Surrogate-model predictions

| compound | functional | remark | result |
|---|---|---|---|
| Sc(0001) on Sr-ended SrZrO3(101) (orthorhombic perovskite structure) | surrogate r2SCAN+rVV10 | this method failed a lab check: a work of adhesion's change between two substrates | ideal work of separation (W_sep) 1.45 J/m² |
| Ta₂Si(112) on top of YCo₅(0001) | surrogate r2SCAN+rVV10 | - | separation work 5.52 J/m² |